Surrogate-model predictions

monoclinic HfO2, complex formed by N on the O site and the O vacancy (NO–VO) by estimated HSE (remark: shallow levels aren't counted) => transition level (4+/+) above Ev 1.31 eV